Compound & Space group & System & Theory & Remark & Result \\
\hline
Zr2Ti4GaMoC6 & P-3c1 & - & ML-r²SCAN, quasi-harmonic to first order & - & average linear CTE at room temperature (r2SCAN) 6.7 ppm/°C \\
CrOF & #63 & - & ML-hybrid DFT (HSE06) & - & ε$_{inf}$ 3.31 \\
PtS(101) [P4$_2$/mmc] on a ZnAl$_2$S$_4$(110) [Fd$\bar{3}$m] substrate, fit 2 & - & - & ML-r²SCAN+rVV10 with HSE06 band edges & - & valence band offset (film relative to the substrate) 1.29 eV \\
LaMg$_2$NbN$_4$(01$\bar{1}$2) surface & #152 & from the bulk band edges & ML-hybrid DFT (HSE06) & - & ionisation energy 4.63 eV \\
MgS(100) [Fm$\bar{3}$m] on a BAs(111)B [F$\bar{4}$3m] substrate & - & - & ML-r²SCAN+rVV10 with HSE06 band edges & - & valence band offset (film relative to the substrate) -2.46 eV \\
InZn5 & P-62m & - & ML-DFT (PBEsol) & - & modulus of rigidity (G) 25.4 GPa \\
Dy$_4$Bi$_2$S$_9$ & #62 & temp. 300 K & ML-r²SCAN+rVV10 & - & isotopically pure lattice thermal conductivity 1.51 W/m·K \\
a-Ga–Sb–S (12 at.% Ga, 14 at.% Sb and 74 at.% S) & - & - & ML-hybrid DFT (HSE06) & a learned potential made the glass & predicted gap without tail states 1.89 eV \\
Cu$_2$SiS$_3$(010) [Cc] covered by ZrTe$_3$(001) [P2$_1$/m] & - & - & ML-r²SCAN+rVV10 & this method failed a lab check & work of interfacial separation 0.28 J/m2 \\
MgZn$_3$Se$_4$ & #38 & - & ML-HSEsol & - & ε$_{inf}$ 5.55 \\
Ca$_6$PtAu & #163 & - & ML-DFT (r2SCAN) & - & E$_{form}$ -0.53 eV/atom \\
Al5Si2As2Au & I422 & - & ML-DFT (r2SCAN) & - & predicted E$_{gap}$ 0.18 eV \\
ZrIr2 on Si(110), with segregated Ag & - & - & ML-DFT (r2SCAN) & - & specific interfacial energy 0.20 J/m2 \\
amorphous Al51Y43Si6 oxide & - & - & ML-hybrid DFT (HSE06) & a learned potential made the glass & predicted band gap (tail states included) 5.27 eV \\
CsPt2As2 & I4/mmm & - & ML-DFT (r2SCAN) & - & E$_{form}$ -0.50 eV/atom \\
amorphous Co77Hf7B16 & - & - & ML-DFT (r2SCAN) & a learned potential made the glass & energy of formation ΔE$_f$ -0.01 eV/atom \\